- Ba2LaTaO6(111) slab in Fm-3m: ML-r2SCAN surface energy σ 1.2 J/m²
- ZnZrTa2O8 in P-1: ML-r2SCAN ε_∞ (r2SCAN) 4.9
- amorphous Si64La30Ni6 oxynitride with 20% N: ML-r2SCAN (remark: a learned potential made the glass) form. energy -2.7 eV atom⁻¹
- TaPt2/InAlAs2(110) interface: ML-r2SCAN with HSE06 band edges (remark: this method failed a lab check) E_c − E_F at the interface 0.5 eV
- Ba3In4Bi4(001) slab in Immm: ML-r2SCAN+rVV10 surface energy σ 0.5 J/m²
- Pm-3m FeNi3(110) on F-43m HoNiSb(100): ML-r2SCAN+rVV10 with HSE06 band edges (remark: this method failed a lab check; 4f levels left out) E_c − E_F at the interface 0.2 eV
- GeS2 in I-4, (100) surface: ML-r2SCAN surface energy σ 0.4 J/m²
- Pnma MgB4(001) on I-42d CuGaSe2(101): ML-r2SCAN+rVV10 with HSE06 band edges valence band offset (MgB4 relative to CuGaSe2) 1.0 eV
- In2Al3As5(010) slab in Pmn2_1: an ML model of the study of adsorption in HSE06 (starting from r2SCAN+rVV10's structures) HSE06 ΔE_ads(S) 0.3 eV
- Ag(100)/monolayer PbI2: ML-r2SCAN+rVV10 with HSE06 band edges (remark: this method failed a lab check) E_c − E_F at the interface -0.2 eV
- YNb6AsS16 in Cmme, (100) surface: ML-r2SCAN+rVV10 surface energy σ 0.2 J/m²
- amorphous ZrHfAlON (26.3 at.% Zr, 7.1 at.% Hf, 5.9 at.% Al, 31 at.% O and 29.8 at.% N): ML-r2SCAN (remark: a learned potential made the glass) static dielectric constant ε_0 26
- Ba3SrU2O9 in C2: ML-r2SCAN+U+rVV10 incompressibility 107 GPa
- amorphous Fe46B29Ta25: ML-r2SCAN (remark: a learned potential made the glass) energy of formation from the elements -0.1 eV atom⁻¹
- BaCaAl2B2S8 in C2/c: ML-HSE06 predicted band gap 3.9 eV
- ReBr4 in C2/m, (101) surface: ML-r2SCAN+rVV10 ionization potential 6.3 eV